Neural-network predictions for real and hypothetical materials (not simulated directly):

[ML-r2SCAN, quasi-harmonic to first order] Th3MgSbTeN3 [P1]: αV/3 at room temperature (r2SCAN) = 8 10⁻⁶/K
[ML-DFT (r2SCAN)] AgAs2 [P21/c], temperature: 300: directionally averaged lattice thermal conductivity κl at room temperature for a monoisotopic composition (Peierls–Boltzmann equation, r2SCAN) = 0.9 W/(m·K)